Machine-learning estimates, not calculations

surrogate hybrid DFT (HSE06) gives the Si_As-Re_In associate in CuAu-type InGaAs2 (alloy in an ordered configuration) (remark: shallow levels aren't counted) a donor level (1+/0) below E_c of 0.15 eV.
ML-estimated hybrid DFT (HSE06) gives the O_i-Te_O associate in α-quartz silica (remark: shallow levels aren't counted) a donor level (1+/0) below E_c of 5.33 eV.
ML-estimated hybrid DFT (HSE06) predicts that the Ga_Be-Be_O associate in alpha-beryllium oxide (remark: shallow levels aren't counted) has a donor level (1+/0) below E_c of 5.38 eV.
ML-predicted hybrid DFT (HSE06) gives the Cu_i-P_O associate in m-hafnium oxide (remark: shallow levels aren't counted) a transition level (6+/4+) below E_c of 4.02 eV.
surrogate hybrid DFT (HSE06) predicts that Zn on Ge's site next to interstitial O in diamond-cubic Ge (Fd-3m) (remark: shallow levels aren't counted) has an acceptor level (0/1-) below E_c of 0.67 eV.
surrogate hybrid DFT (HSE06) predicts that the Li_C-Cl_C associate in β-silicon carbide (remark: shallow levels aren't counted) has a triple donor level (3+/2+) below E_c of 2.12 eV.
surrogate hybrid DFT (HSE06) predicts that the Se_O-As_O associate in rutile germanium dioxide (P4_2/mnm) (remark: shallow levels aren't counted) has a donor level (1+/0) below E_c of 1.68 eV.
ML-predicted hybrid DFT (HSE06) predicts that the Co_i-N_F associate in fluorite calcium fluoride (remark: shallow levels aren't counted) has a triple acceptor level (2-/3-) below E_c of 0.26 eV.
surrogate hybrid DFT (HSE06) gives the Vac_Al-Li_Al associate in theta-alumina (C2/m) (remark: shallow levels aren't counted) a donor level (1+/0) below E_c of 5.78 eV.
surrogate hybrid DFT (HSE06) predicts that the Se_As-Cl_As associate in cubic gallium arsenide (remark: shallow levels aren't counted) has a transition level (3+/1+) below E_c of 0.74 eV.
ML-hybrid DFT (HSE06) gives Nb on B's site next to a vacancy of N in BN (F-43m) (remark: shallow levels aren't counted) an acceptor level (0/1-) below E_c of 1.4 eV.
ML-predicted hybrid DFT (HSE06) gives the Ni_i-La_Zr associate in monoclinic zirconia (remark: shallow levels aren't counted) a double acceptor level (1-/2-) below E_c of 0.08 eV.